Machine-learning estimates, not calculations

CdTe, interstitial Ge atoms, q = +2, zinc-blende; surrogate HSE06; migration barrier: 0.9 eV
monoclinic ZrO2, substitutional Fe on the Zr site in the first coordination shell of the C_Zr substitutional defect; ML-HSE06 (remark: shallow levels aren't counted); transition level above valence band (-2/-4): 4.44 eV
Hf0.5Zr0.5O2 in hafnia's polar orthorhombic form, with Hf and Zr in alternate (001) planes, complex of Ga in place of one Hf atom and a P_Hf substitution; ML-estimated HSE06 (remark: shallow levels aren't counted); transition level above valence band (0/-2): 4.42 eV
hexagonal La2O3, B replacing a La atom next to an extra, interstitial Mn atom; estimated HSE06; binding energy (positive if they attract) (B_La(-2) + Mn_i(-1) → B_La–Mn_i(-3)): 1.51 eV
wurtzite GaN [P63mc], interstitial Co atom and the C_Ga substitutional defect side by side; ML-predicted HSE06 (remark: shallow levels aren't counted); transition level below conduction band (+3/+2): 2.19 eV
2H-WS2, vacancy of W next to interstitial Cu; surrogate HSE06; binding energy (positive if they attract) (between neutral defects): 2.42 eV
monoclinic HfO2, La_Hf-P_O pair; surrogate HSE06 (remark: shallow levels aren't counted); E(+4/+2) − E_VBM: 2.12 eV
silicon, complex of Cr at an interstitial site and the V_Si defect at nearest-neighbour separation; surrogate HSE06; binding energy (positive if they attract) (between neutral defects): 2.87 eV
zinc-blende GaP, calcium substituting for gallium next to substitutional niobium on the gallium sublattice; surrogate HSE06 (remark: shallow levels aren't counted); +1/0 thermodynamic level (from VBM): 0.94 eV
TiO2, -1 state of the F interstitial, rutile; surrogate r2SCAN; rate-limiting migration barrier: 0.65 eV
bixbyite In2O3 [Ia-3], 1NN complex of the Zn-on-In substitution with the Ba-on-In substitution; ML-estimated HSE06; stabilization energy of the pair in Ba_In(0) + Zn_In(+1) → Ba_In–Zn_In(+1): 1.2 eV
AlN [P63mc], Ba_Al + V_Al complex in the -4 charge state, wurtzite; ML-estimated r2SCAN; energy barrier for diffusion (excluding formation): 3.04 eV
zircon-type HfSiO4, complex of an extra C atom between lattice sites and B at a site normally held by Si at nearest-neighbour separation; ML-HSE06 (remark: shallow levels aren't counted); transition level above valence band (+1/0): 3.83 eV
alpha-Al2O3, Fe_Al-O_i complex; estimated HSE06; defect-pair binding energy for Fe_Al(0) + O_i(-2) → Fe_Al–O_i(-2): 0.96 eV
bulk 2H-WSe2, interstitial Ge with charge 0; surrogate r2SCAN; long-range migration barrier: 1.09 eV
GaAs, C_As–V_As pair in charge state -1, zinc-blende; ML-predicted r2SCAN; kinetic barrier to long-range diffusion: 2.47 eV